NbIr3/Ga2AsP(110) stack | ML-r2SCAN with HSE06 band edges (remark: this method failed a lab check) | hole injection barrier 0.88 eV
ZrSi/c-BN(110) stack | ML-r2SCAN with HSE06 band edges (remark: this method failed a lab check) | hole injection barrier 2.81 eV
CaSi2/GaN(10-10) stack | ML-r2SCAN with HSE06 band edges (remark: this method failed a lab check) | hole injection barrier 2.52 eV
AuIn2/GaP(100) stack | ML-r2SCAN with HSE06 band edges (remark: this method failed a lab check) | hole injection barrier 0.88 eV
SrSi/ZnO(000-1) stack | ML-r2SCAN with HSE06 band edges (remark: this method failed a lab check) | hole injection barrier 2.53 eV
YNi3/c-BN(110) stack | ML-r2SCAN with HSE06 band edges (remark: this method failed a lab check) | hole injection barrier 3.07 eV
RhBi on GaN(10-10) | ML-r2SCAN with HSE06 band edges (remark: this method failed a lab check) | hole injection barrier 1.83 eV
Ti2Pd3 on ZnO(10-10) | ML-r2SCAN with HSE06 band edges (remark: this method failed a lab check) | hole injection barrier 2.73 eV
ZrSi/AlN(10-10) stack | ML-r2SCAN with HSE06 band edges (remark: this method failed a lab check) | hole injection barrier 3.16 eV
Ti2Pd/Si(100) stack, with Pt segregated at the interface | ML-r2SCAN with HSE06 band edges (remark: this method failed a lab check) | hole injection barrier 0.70 eV
MnCoSi/Si(111) stack, with Ag segregated at the interface | ML-r2SCAN with HSE06 band edges (remark: this method failed a lab check) | hole injection barrier 0.65 eV
ErAu2/c-BN(110) stack | ML-r2SCAN with HSE06 band edges (remark: this method failed a lab check; 4f levels left out) | hole injection barrier 3.40 eV
CuS2/BAs(110) stack | ML-r2SCAN with HSE06 band edges (remark: this method failed a lab check) | hole injection barrier 0.61 eV
MoB/Si(111) stack, with Pt segregated at the interface | ML-r2SCAN with HSE06 band edges (remark: this method failed a lab check) | hole injection barrier 0.44 eV
Zr2Cu/ZnTe(110) stack | ML-r2SCAN with HSE06 band edges (remark: this method failed a lab check) | hole injection barrier 1.12 eV
YC2/GaN(000-1) stack | ML-r2SCAN with HSE06 band edges (remark: this method failed a lab check) | hole injection barrier 2.39 eV
NiSi on GaN(000-1) | ML-r2SCAN with HSE06 band edges (remark: this method failed a lab check) | hole injection barrier 2.76 eV
HfIr3/Ga2AsSb(110) stack | ML-r2SCAN with HSE06 band edges (remark: this method failed a lab check) | hole injection barrier 0.30 eV
WIr3/Si(100) stack | ML-r2SCAN with HSE06 band edges (remark: this method failed a lab check) | hole injection barrier 0.48 eV
Gd3Si5/c-BN(110) stack | ML-r2SCAN with HSE06 band edges (remark: this method failed a lab check; 4f levels left out) | hole injection barrier 3.29 eV
LaRh2 on Si(110), with segregated Al | ML-r2SCAN with HSE06 band edges (remark: this method failed a lab check) | hole injection barrier 0.47 eV
Hf2Ga3/AlAs(001) stack | ML-r2SCAN with HSE06 band edges (remark: this method failed a lab check) | hole injection barrier 1.24 eV
RhGa/AlGaAs2(001) stack | ML-r2SCAN with HSE06 band edges (remark: this method failed a lab check) | hole injection barrier 0.77 eV
TiCu2Al on Cd2SeTe(001) | ML-r2SCAN with HSE06 band edges (remark: this method failed a lab check) | hole injection barrier 1.11 eV
ScPt/β-Ga2O3(001) stack | ML-r2SCAN with HSE06 band edges (remark: this method failed a lab check) | hole injection barrier 4.26 eV
Ti2Ga3/Ge(110) stack | ML-r2SCAN with HSE06 band edges (remark: this method failed a lab check) | hole injection barrier 0.14 eV
Y5Sn3/F-terminated diamond(110) stack | ML-r2SCAN with HSE06 band edges (remark: this method failed a lab check) | hole injection barrier 4.63 eV
Ta2Ni/GaN(10-10) stack | ML-r2SCAN with HSE06 band edges (remark: this method failed a lab check) | hole injection barrier 2.44 eV
Zr2Ga/AlN(0001) stack | ML-r2SCAN with HSE06 band edges (remark: this method failed a lab check) | hole injection barrier 3.17 eV
VNi2/Ge(111) stack | ML-r2SCAN with HSE06 band edges (remark: this method failed a lab check) | hole injection barrier 0.02 eV
YNi3/4H-SiC(000-1) stack | ML-r2SCAN with HSE06 band edges (remark: this method failed a lab check) | hole injection barrier 1.71 eV
VNi2/ZnO(10-10) stack | ML-r2SCAN with HSE06 band edges (remark: this method failed a lab check) | hole injection barrier 2.67 eV